Rough figures, taken from calculations and perturbed at random.

If you need the complex binding energy (V_{Ge} (q = -4) + V_{O} (q = +2) → (V_{Ge}–V_{O}) (q = -2), energy cost of separating the pair) for a pair made of an O-site vacancy and a Ge-site vacancy in rutile germanium dioxide (remark: v_Ge–v_O can rearrange into a lower defect; v_Ge(-4) may not be converged; v_Ge can rearrange into a lower defect), approximate r²SCAN gives about 4.57 eV.
Evaluating the complex binding energy (Ge_{Si} (q = 0) + V_{N} (q = +1) → (Ge_{Si}–V_{N}) (q = +1), energy cost of separating the pair) for a pair made of a N-site vacancy and Ge at the Si position in β-silicon nitride with approximate PBE0 gives about 0.93 eV.
If you need the complex binding energy (S_{O} (q = 0) + Zr_{Hf} (q = 0) → (S_{O}–Zr_{Hf}) (q = 0), energy cost of separating the pair) for a pair made of Zr at the Hf position and S at the O position in m-hafnium oxide, approximate r²SCAN gives about 0.15 eV.
If you need the complex binding energy (V_{Si} (q = -3) + Li_{i} (q = +1) → (V_{Si}–Li_{i}) (q = -2), energy cost of separating the pair) for a vacancy of Si next to interstitial Li in α-quartz SiO2 (P3221) (remark: v_Si(-3) may not be converged), approximate PBE0 gives 5.12 eV.
